A fitted model's guesses for real and hypothetical materials (not calculations)

| Crystal | Space group | Functional | Debye temperature θD [K] |
|---|---|---|---|
| Y6RuTe2 | Pnma | ML-r²SCAN+rVV10 | 258 |
| In1 Pd2 Sc2 | P-1 | ML-r2SCAN | 277 |
| V4 W1 | R-3m | ML-r2SCAN | 359 |
| Al1 Pd1 Rh1 Sc1 | F-43m | ML-r2SCAN | 268 |
| Fe2 Gd1 In1 O12 Te2 | P6₃ | ML-r2SCAN | 486 |
| Al1 Ca1 O2 | Pmma | ML-r2SCAN | 664 |
| UCo6Ge6 | P6/mmm | ML-r2SCAN | 441 |
| Sr3LaMnCrO8 | Amm2 | ML-r²SCAN+U | 555 |
| Ca6Zn2In2Ni5As2 | P21/c | ML-r2SCAN | 285 |
| Al2 Co1 Fe2 Rh1 Ti2 | P-4m2 | ML-r2SCAN | 640 |
| Cr2 Ge3 Li2 | Cmcm | ML-r2SCAN | 398 |
| Co1 La2 Sn4 Zn1 | Amm2 | ML-r2SCAN | 250 |
| Pt3Ir | Pm-3m | ML-r2SCAN | 271 |
| I6 Sn1 Tl4 | P4/mnc | ML-r²SCAN+rVV10 | 122 |
| HgGa5O8 | P-3m1 | ML-r2SCAN | 400 |
| Ca1 Cr3 O12 V4 | C2/m | ML-r²SCAN+U | 738 |
| Ga2 In1 Pd13 Sb1 Zn1 | P-42₁m | ML-r2SCAN | 280 |
| Gd2 O6 W1 | Amm2 | ML-r2SCAN | 396 |
| Nb4 Ni1 Si1 | P4/mcc | ML-r2SCAN | 489 |
| N8 Sr1 Zr7 | C2/m | ML-r2SCAN | 665 |
| Ti3Au8Zn | R3m | ML-r2SCAN | 199 |
| Ag2 Fe5 O12 | C2/m | ML-r2SCAN | 463 |
| TiW6Fe | R-3m | ML-r2SCAN | 360 |
| Gd5 Pd4 Pt1 | P4/mmm | ML-r2SCAN | 203 |
| Ni2 Pt1 Yb5 | I4/mmm | ML-r2SCAN | 184 |
| Ag1 Ba3 Cu1 | C2/m | ML-r²SCAN+rVV10 | 124 |
| Au2 Mg4 Pt1 | R-3m | ML-r2SCAN | 265 |
| ordered BeGa₀.₅Al₂.₅SiN₅ | P2₁ | ML-r2SCAN | 969 |
| Mo1 Ni1 P3 Ti1 | C2/m | ML-r2SCAN | 558 |
| Ac3Zn3Ge2SbO14 | P321 | ML-r2SCAN | 349 |
| Ge1 Ni1 S6 | R-3m | ML-r2SCAN | 314 |
| F12 Os1 Se2 | C2/m | ML-r²SCAN+rVV10 | 188 |